monolayer PdSe2 on Au(111) | ML-r2SCAN+rVV10 with HSE06 band edges (remark: this method failed a lab check) | electron barrier: 0.9 eV
hexagonal Ti (10-11) on TiO2 (100) [P42/mnm] | ML-r2SCAN+rVV10 with HSE06 band edges (remark: this method failed a lab check) | electron barrier: 0.4 eV
Sc2Se5O13 [P-1], (001) surface | ML-r2SCAN meta-GGA | ionization energy: 6.4 eV
Ca6Zn2In intermetallic [P-3m1, no. 164] | ML-r2SCAN meta-GGA | plasma frequency: 2.9 eV
WIr contact to Ga2AsP (001) | ML-r2SCAN with HSE06 band edges (remark: this method failed a lab check) | electron barrier: 1.0 eV
MgSb2F8 [C2/m, no. 12] | ML-r2SCAN+rVV10 | hole mass: 2.7 m_e
Rh5Sn3 intermetallic [Pbam, no. 55], one tin and one rhodium atom with their lattice sites swapped, charge: 0 | ML-r2SCAN meta-GGA | energy to exchange two nearby atoms: 2.0 eV
amorphous Y0.44Al0.3Si0.26O1.465N0.11 | ML-r2SCAN meta-GGA (remark: a learned potential made the glass) | formation energy: -3.2 eV/atom
MgSc6Ti2CoTe6 [C2/m] | ML-r2SCAN meta-GGA | shear modulus: 38 GPa
C14H14INO3 [P-1] | ML-r2SCAN+rVV10 | mean electron mass: 7 m_e
orthorhombic NiSi (001) on cubic Na3OCl (100), lattice match 2 | ML-r2SCAN+rVV10 with HSE06 band edges (remark: this method failed a lab check) | electron barrier: 0.4 eV
CaCuMo6Se4S6 [C2, no. 5] | ML-r2SCAN meta-GGA | shear modulus: 27 GPa
InAs–In0.125Al0.0625Ga0.8125As heterointerface, coherently strained to (001)-oriented InAs0.5P0.5 | ML-HSE06 + spin-orbit coupling (remark: this method failed a lab check) | hole barrier from the first layer into the second: -0.1 eV
Mg3P2 (magnesium phosphide) [P-3m1, no. 164], Cr incorporated on the Mg sublattice (CrMg) | ML-HSE06 hybrid DFT (remark: further charges may be stable) | transition level above valence band (0/-1): 1.3 eV
amorphous Zn50In32Sn18 oxide | ML-r2SCAN+rVV10 (remark: a learned potential made the glass) | Young's modulus: 106 GPa
ordered Hg0.5Zn0.5Se [Pna21, no. 33], Li incorporated on the Zn sublattice (LiZn) | ML-r2SCAN+rVV10 with HSE06 band edges (remark: further charges may be stable) | transition level above valence band (0/-1): 0.0 eV
ordered KSe0.5S1.5 [P-3, no. 147] | ML-r2SCAN+rVV10, without spin-orbit coupling, over all directions | mean electron mass: 1.3 m_e
ordered Mg0.5Zn0.5O [Pmc21, no. 26], Cl incorporated on the O sublattice (ClO) | ML-HSE06 hybrid DFT (remark: further charges may be stable) | transition level above valence band (+1/0): 3.8 eV
mercury manganese telluride Hg3Mn2Te5 [I-4m2, no. 119] | ML-r2SCAN meta-GGA | bulk modulus: 39 GPa
cubic TaN (100)/orthorhombic Bi2TeO6 (111) interface | ML-r2SCAN+rVV10 (remark: this method failed a lab check) | work of separation: 3.1 J/m²
CsTh3In2Ga3Te4 [P4mm, no. 99] | ML-r2SCAN+rVV10 | bulk modulus: 40 GPa
Cu2ZnGeS4 [I-4] | ML-r2SCANh | electronic permittivity: 7.1
SrNi3S3 [P63/m], (0001) surface | ML-r2SCAN+rVV10 | work function: 3.6 eV
BaY2SiS6 [P1, no. 1] | ML-r2SCAN meta-GGA | electronic permittivity by r2SCAN: 5.4
rubidium strontium fluoride Rb2SrF4 [Pbam, no. 55] | ML-r2SCAN+rVV10 | shear modulus: 15 GPa
Pd2CaPb intermetallic [Fm-3m, no. 225] | ML-r2SCAN meta-GGA | shear modulus: 24 GPa
Au17H19BrN2O3 [C2] | ML-r2SCAN+rVV10 | estimated band gap: 0.0 eV
BFeO3 [Pnma, no. 62], (120) surface | ML-r2SCAN+U | ionization energy: 7.1 eV
RuGa contact to GaSb (001) | ML-r2SCAN with HSE06 band edges (remark: this method failed a lab check) | electron barrier: 0.5 eV
Ra12Te3N4O3 [I4/mmm, no. 139] | ML-r2SCAN+rVV10 | mean electron mass: 0.4 m_e
calcium aluminum silicide Ca16Al12Si [Cm, no. 8] | ML-r2SCAN meta-GGA | plasma frequency: 1.6 eV
tetragonal CuGaSe2 (101)/cubic Si (111) interface | ML-r2SCAN+rVV10 (remark: this method failed a lab check) | work of separation: 1.7 J/m²